Output of a DFT surrogate for possibly hypothetical materials (not first-principles results):

We ran ML-r2SCAN+U on SrZnF4 [P3121, no. 152] and found that its hole mass is 9.6 m_e.
When Ag2TeC2 [P-3, no. 147] is calculated with ML-r2SCAN+rVV10, the estimated band gap is 0.00 eV.